# A fitted model's guesses

Compound; Space group; Functional; Hole effective mass mh* [m0]
Sr3CaO4; I4/mmm; ML-r²SCAN; 1.3